Within ML-r2SCAN, crystalline Zr3Sc on top of a-ZrO2, with 4.5 interfacial O atoms per nm² (remark: a learned potential made the glass; this method failed a lab check) is found to have an eWF of 3.5 eV. Ca0.5Pb0.5TiO3/AgSbO3 on KTa0.5Nb0.5O3(001) was studied in an ML model of a dielectric-dependent hybrid + SOC (remark: this method failed a lab check), where its valence-band offset (first layer minus the second layer) equals 0.6 eV. C34H28CoN4O10 in P-1 was studied in ML-r2SCAN+rVV10, where its effective mass of electrons equals 7 m_e. The (01-18) face of Bi3Mn2Sb3O14 in R-3m (from the bulk band edges) was studied in ML-r2SCAN+U, where its VBM depth below vacuum equals 4.7 eV. Within ML-r2SCAN+rVV10 with HSE06 band edges, gallium at the barium position in BaAu2GeS4 in C222_1 (at the chemical potential limit most favorable to the defect) (remark: further charges may be stable) is found to have a formation energy for E_F in the middle of the band gap of 2.0 eV. Fr2AgInF6 in Fm-3m was studied in ML-r2SCAN+rVV10, where its effective mass (holes) equals 2.1 m_e. BaSr2Fe in R-3m was studied in ML-r2SCAN, where its heat of formation equals 0.2 eV per atom. a-Co–B–P (71 at.% Co, 26 at.% B and 3 at.% P) was studied in ML-r2SCAN (remark: a learned potential made the glass), where its formation energy equals 0.0 eV per atom.